Rough figures, taken from calculations and perturbed at random.

Note that the approximate r2SCAN ΔE relative to the closest pair (lowest found, q = -2, d = 4.02 Å) for a nearest-neighbor Y_Hf–N_O pair in baddeleyite-type HfO2 is about -0.4 eV.
For a system consisting of Si0.5Ge0.5 on (111) Si with In substitution for either Ge or Si at the interface (at a coverage of 1.95 × 10¹⁴ atoms cm⁻²) (remark: the alloy is an ordered stand-in), the approximate r2SCAN interface segregation energy with respect to a bulk-like site in Si0.5Ge0.5 is about 0.04 eV.
For a system consisting of interstitial Ni (Ni_i) diffusion in zinc blende GaAs (F-43m, no. 216, net charge 0), the approximate r2SCAN 3D migration energy barrier Em is 0.29 eV.
The value we adopt for the approximate HSE06 pairing energy for Mg_Sc^-1 + H_i^+1 ⇌ (Mg_Sc-H_i)^0 (energy cost of separating the pair) of a nearest-neighbor H_i–Mg_Sc pair in cubic Sc2O3 (Ia-3, no. 206) is about 0.3 eV.
Approximate r2SCAN (Ansatz, on a learned potential's structure, mesh ang: 32) segregation energy normalised per defect for a Σ5 (310) CSL boundary in Ir with Cl-for-Ir substitution at the large-volume site: -2.63 eV.
The approximate HSE06 functional places the interface segregation energy with respect to a bulk-like site in Si0.5Ge0.5 for substitutional Zn on Ge or Si sites at the Si0.5Ge0.5/Ge(001) interface (at a coverage of 1.55 × 10¹⁴ atoms cm⁻²) (remark: the alloy is an ordered stand-in) at about -0.4 eV.
As for GaS on ZrNCl, the ΔEc (GaS relative to ZrNCl) with approximate r2SCAN+rVV10 with HSE06 band edges comes out at 1.03 eV.
The approximate r2SCAN+rVV10 number for the work of separation of the Sr(111)/MoO2(100) interface (remark: this method failed its lab check) is 2.3 J/m2.
Using approximate HSE06, we find that the ΔEv (GaAs relative to Ge) for the interface of GaAs on Ge(001) is about -0.7 eV.
For an atom of boron inserted among 1 Ti and 3 Si neighbours in a void of the amorphous Ti0.50Si0.50 contact film on Si (sample no. 1, site no. 3), we find the approximate r2SCAN (VASP, relaxed) electron injection barrier shift to be -0.16 eV.
